Surrogate-model predictions

Task: estimate the ML-r2SCAN result for Co<sub>i</sub> diffusion in 3C-silicon carbide (+1 charge state).
Answer: migration barrier 2.74 eV

Q: What does estimated HSE06 give for the Cu<sub>i</sub>-V<sub>Al</sub> associate in theta-aluminum oxide?
A: The binding energy (positive if they attract) (between neutral defects) is 9.95 eV.

Q: What does ML-predicted HSE06 give for the Mn<sub>i</sub>-Hf<sub>Zr</sub> associate in monoclinic zirconium dioxide in P2<sub>1</sub>/c?
A: The binding energy (positive if they attract) (Hf_Zr(0) + Mn_i(+2) → Hf_Zr–Mn_i(+2)) is 0.05 eV.

Task: estimate the ML-predicted HSE06 result for the Lu<sub>Hf</sub>-C<sub>O</sub> associate in o-hafnia in Pca2<sub>1</sub> (remark: shallow levels aren't counted).
Answer: transition level above valence band (0/-1) 3.34 eV